Rough figures, taken from calculations and perturbed at random

formula & space group & system & functional & remark & result \\
\hline
theta-Al2O3 & C2/m & interstitial H beside N substituting for O & approximate HSE06 & - & binding energy for all-neutral constituents 4.56 eV \\
cubic Y2O3 & - & Si atom occupying an Y site & approximate HSE06 & some electrons of Si_Y(-2) may be the host's own & -1/-2 thermodynamic level (from VBM) 5.18 eV \\
wurtzite GaN & P63mc & manganese atom occupying a gallium site paired with a V_Ga vacancy & approximate HSE06 & - & binding energy when E_F lies at the conduction band's bottom -0.76 eV \\
zinc-blende AlAs & - & Si on Al's site next to a vacancy of Al & approximate HSE06 & Si_Al–v_Al can rearrange into a lower defect; v_Al can rearrange into a lower defect & complex binding energy, Si_Al(+1) + v_Al(-1) → Si_Al–v_Al(0) 0.18 eV \\
monoclinic HfO2 & P21/c & Si-on-Hf substitution and the Hf monovacancy side by side & approximate HSE06 & Si_Hf–v_Hf(-4) may not be converged; Si_Hf–v_Hf can rearrange into a lower defect & transition level above valence band (-3/-4) 2.56 eV \\
baddeleyite (ZrO2) & - & Si on Zr's site next to a vacancy of O & approximate HSE06 & - & binding energy (positive if they attract) (Si_Zr(0) + v_O(+2) → Si_Zr–v_O(+2)) 0.63 eV \\
InGaAs2 & P-4m2 & interstitial F atom in charge state -1, ordered zinc-blende & approximate r2SCAN & The lowest form's or the saddle's largest moves, in the smaller cell and then in HSE06, add up to over 0.8 Å, so HSE06's value is less sure & migration barrier (within the (0 0 1) plane) 0.64 eV \\
LaAlO3 & - & As(i)(+3), rhombohedral & approximate HSE06 & At the highest saddle the closed shell isn't the lowest electronic state & migration barrier (in all three dimensions) 1.32 eV \\
α-quartz SiO2 & P3221 & first-neighbour pair formed by S substituting for O and one Mg atom in place of a host Si atom & approximate HSE06 & - & energy lowering upon pairing, Mg_Si(-1) + S_O(0) → Mg_Si–S_O(-1) 2.61 eV \\
4H-SiC & P63mc & C on Si's site next to vanadium (V, which isn't a vacancy) on Si's site & approximate hybrid DFT (HSE06) & - & E$_{bind}$ (energy released on pairing) for Fermi energy at the conduction band edge 0.35 eV \\
Hf0.5Zr0.5O2 in hafnia's polar orthorhombic form, with Hf and Zr in alternate (001) planes & - & vacancy of O next to a vacancy of Zr & approximate HSE06 & - & transition level above valence band (-3/-4) 5.33 eV \\
AlN & - & Cr(i) in the 0 charge state, wurtzite & approximate r2SCAN & At the highest saddle the closed shell isn't the lowest electronic state; If the spin changes on the way, to 4 unpaired electrons, the barrier in r2SCAN could be as low as 1.31 eV; If the spin changes on the way, to 4 unpaired electrons, the barrier in HSE06 could be as low as 1.23 eV; If the spin changes on the way, to 2 unpaired electrons, the barrier in r2SCAN in the smaller cell could be as low as 1.58 eV & rate-limiting migration barrier (within the (0 0 1) plane) 2.85 eV \\
bixbyite In2O3 & Ia-3 & substitutional Be on the In sublattice & approximate HSE06 & - & 0/-1 level below the conduction band minimum 1.81 eV \\
diamond cubic Si & Fd-3m & single C atom replacing Si next to Sn substituting for Si & approximate HSE06 & - & binding energy (Fermi level at the conduction band's bottom) -0.12 eV \\
cuprite Cu2O & - & nearest-neighbor pair of an O vacancy and a vacancy on the O site & approximate HSE06 & - & binding energy for all-neutral constituents 0.13 eV \\